Neural-network predictions for real and hypothetical materials (not calculations):

CsCaCu7TeAs5 (space group R3m) by ML-r2SCAN+rVV10, quasi-harmonic to first order -> α<sub>V</sub>/3 at 300 K (r2SCAN) 17 ×10⁻⁶ K⁻¹
monoclinic strontium zinc telluride SrZnTe<sub>2</sub> (space group Pm) by ML-r2SCAN+rVV10, quasi-harmonic to first order -> α<sub>V</sub>/3 at 300 K (r2SCAN) 14 ×10⁻⁶ K⁻¹
cubic Pt<sub>7</sub>Al intermetallic (space group Im-3m) by ML-r2SCAN, quasi-harmonic to first order -> α<sub>V</sub>/3 at 300 K (r2SCAN) 10 ×10⁻⁶ K⁻¹
cubic B<sub>6</sub>Ge<sub>2</sub>Pt<sub>6</sub>V<sub>5</sub> (space group Pm-3m) by ML-r2SCAN, quasi-harmonic to first order -> α<sub>V</sub>/3 at 300 K (r2SCAN) 8 ×10⁻⁶ K⁻¹
monoclinic lutetium yttrium nickel fluoride LuY<sub>7</sub>Ni<sub>4</sub>F<sub>32</sub> (space group Cm) by ML-r2SCAN, quasi-harmonic to first order -> α<sub>V</sub>/3 at 300 K (r2SCAN) 11 ×10⁻⁶ K⁻¹
hexagonal palladium antimonide Pd<sub>2</sub>Sb (space group P-62m) by ML-r2SCAN meta-GGA -> mean linear CTE at 300 K 17 ×10⁻⁶ K⁻¹
BiAlS3 (space group R3c) by ML-r2SCAN meta-GGA -> mean linear CTE at 300 K 12 ×10⁻⁶ K⁻¹
orthorhombic Sr<sub>3</sub>La<sub>9</sub>Mn<sub>2</sub>In<sub>6</sub> intermetallic (space group Pmc2<sub>1</sub>) by ML-r2SCAN meta-GGA -> mean linear CTE at 300 K 14 ×10⁻⁶ K⁻¹